Machine-learning estimates, not calculations

compound; theory; work of separation (WoS) [J m-2]
Al (100)/CuAl2 (101); ML-predicted r²SCAN+rVV10; 2.03